| compound | symmetry | functional | isotropic average of the lattice thermal conductivity tensor at 300 K without isotopic disorder (phonon Boltzmann equation, r2SCAN meta-GGA) [W/m·K] |
|---|---|---|---|
| H₃₄C₂₁N₆O₁₅ | P1̄ | ML-DFT-r2SCAN | 1.39 |